an ML model of a dielectric-dependent hybrid + spin-orbit coupling gives the BaZrO$_3$/Sr$_{0.5}$Pb$_{0.5}$Zr$_{0.75}$Sn$_{0.25}$O$_3$ interface, strained to Sr$_{0.5}$Pb$_{0.5}$HfO$_3$ (001) (remark: this method failed a lab check) a barrier height for electrons going from BaZrO$_3$ to Sr$_{0.5}$Pb$_{0.5}$Zr$_{0.75}$Sn$_{0.25}$O$_3$ of 0.17 eV.

ML-r²SCAN with HSE06 band edges gives MgCu$_2$ on an InGaP$_2$(001) substrate (remark: this method failed a lab check) an E$_c$ − E$_F$ at the interface of 0.67 eV.